Cs3Ta2S11 [P21/c] by ML-r2SCAN+SOC -> SOC-induced valence-band spin splitting 0.00 meV